Q: What does ML-r2SCAN with hybrid band edges give for GaN with an a-La0.5Tm0.5O0.91N0.39 overlayer (remark: a learned potential made the glass; this method failed a lab check; 4f levels left out)?
A: The conduction band lineup (La0.5Tm0.5O0.91N0.39 measured from GaN) is 0.82 eV.

Q: What does ML-r2SCAN with hybrid band edges give for Si with an a-In0.6P0.4O1.9 overlayer (remark: a learned potential made the glass; this method failed a lab check)?
A: The conduction band lineup (In0.6P0.4O1.9 measured from Si) is 0.07 eV.